## β-(AlxGa1−x)2O3 (x = 0.75)/β-Al1.25In0.25Ga0.5O3, (001) orientation, at the in-plane lattice constant of β-In0.25Ga1.75O3
an ML model of a dielectric-dependent hybrid+SOC results
remark: this method failed a lab check
valence-band edge of β-Al1.5Ga0.5O3 above that of β-Al1.25In0.25Ga0.5O3: -0.04 eV

## R-3c FeBO3(0001) covered by P6/mmm YSi2(11-20)
ML-r2SCAN+rVV10 with HSE06 band edges results
remark: this method failed a lab check
electron barrier height: 0.94 eV